## triclinic K4Ta2S11 (P-1), (0 0 1)-oriented surface
ML-r²SCAN+rVV10 results
γ_surf: 0.21 J/m^2